MnZr2N3 (#164), neutral N-site vacancy (VN), N-rich regime by ML-r²SCAN => E_form 2.18 eV
ordered Hf0.125Ti0.875V2O7 (#148), carriers: electrons by ML-HSE06 with spin-orbit coupling where it matters, over all directions => electron band mass 1.53 m₀
Fr3AsTe3 (#14), (010) surface by ML-r2SCAN+rVV10 => VBM depth below vacuum 3.60 eV
HfSb/HfO2 by ML-r²SCAN (remark: a learned potential made the glass) => work of separation with slabs frozen at the interface geometry 1.60 J/m²
germanium(IV) nitride (#227), N interstitial (N_i), under the most favorable growth conditions for the defect by ML-r2SCAN with HSE06 band edges (remark: further charges may be stable) => formation energy (E_F = E_g/2) 5.78 eV
Ni2RhCu (#139) by ML-r²SCAN => bare plasma frequency ω_pl 5.59 eV
Y5Sn2 (C2/c) by ML-r²SCAN => predicted bandgap energy 0.00 eV
LaAlCu2Ge2 (#155) by ML-r²SCAN => bare plasma frequency ω_pl 2.88 eV
Mg2Ga2SnTe3 (P21) by ML-HSE => predicted bandgap energy 1.43 eV
KTmO2 (R-3m) by ML-r²SCAN => shear modulus G 61 GPa
C8H14CaCl2Si6O4 (#2) by ML-r2SCAN+rVV10 => ΔH_f -0.86 eV per atom
Sr/AlGaN2(0001) contact by ML-r2SCAN with HSE06 band edges (remark: this method failed a lab check) => electron barrier height 0.68 eV
Ba12PdPt5 (#12), (111) surface by ML-r2SCAN+rVV10 => surface energy σ 0.38 J/m²
a-Si0.5Al0.35Mg0.12Ti0.03O1.705 by an ML model of a learned potential => density ρ 2.48 g cm⁻³
a-Si0.06Te0.94 by ML-r2SCAN+rVV10 (remark: a learned potential made the glass) => tensile modulus 18.4 GPa
YGeTaO6 (#33) by ML-HSE => ε(0) 19.6
crystalline W3ZrC4/ZrO2 by ML-r²SCAN (remark: a learned potential made the glass) => work of separation with slabs frozen at the interface geometry 1.95 J/m²
TaAl3/β-Ga2O3(100) contact by ML-r²SCAN => interfacial energy σ -2.66 J/m²
Bi2Se2S (#160), Pb substitutional on Bi (PbBi) by ML-r2SCAN+rVV10 with HSE06 band edges (remark: further charges may be stable) => (0/-1) acceptor level above the valence band 0.02 eV
I4/mmm TiAl3(101) on R-3 ZnTiO3(0001) by ML-r2SCAN+rVV10 (remark: this method failed a lab check) => work of separation W_sep 1.90 J/m²
amorphous Fe69Mo31 oxide by ML-r2SCAN+rVV10 (remark: a learned potential made the glass) => ΔE_form -2.12 eV per atom
CaSnO3/BaSnO3 on La0.5Bi0.5ScO3(001) by an ML model of a dielectric-dependent hybrid + SOC (remark: this method failed a lab check) => valence band step from BaSnO3 to CaSnO3 -0.10 eV
B2AsP (Pmc21) by ML-DD-r2SCANH with spin-orbit coupling => predicted bandgap energy 1.65 eV
1L PdSe2 supported on Hf(0001) by ML-r2SCAN+rVV10 => unrelaxed interfacial cleavage energy 5.46 J/m²
HfSb/SiO2 by ML-r²SCAN (remark: a learned potential made the glass; this method failed a lab check) => metal gate effective work function 4.27 eV
Hf3TaN2 (#63) by ML-HSE => predicted bandgap energy 0.00 eV
NiVRuSi (#216) by ML-r²SCAN => bulk modulus K 241 GPa
a-Ge0.19Sb0.36Te0.45 by ML-r2SCAN+D3 (remark: a learned potential made the glass) => energy of formation per atom 0.04 eV per atom
Rb6Sn2O3Br4 (#164), Te substitutional on Br (TeBr) by an ML model of the study of a defect (r2SCAN+rVV10, against HSE06's band edges, with one trapped carrier's self-interaction removed) (remark: further charges may be stable) => E_form (mid-gap Fermi level, growth conditions favoring the defect) 0.32 eV
Au (I41/amd), dilute Sc solute by ML-r²SCAN => E_sol relative to the pure solute element -2.49 eV
amorphous La77Hf23 oxide by ML-r2SCAN with HSE06's shift (remark: a learned potential made the glass; this method failed a lab check) => predicted Tauc gap 5.11 eV
calcium pyroarsenate (#12), (010) surface, from the bulk band edges by ML-HSE => VBM depth below vacuum 7.05 eV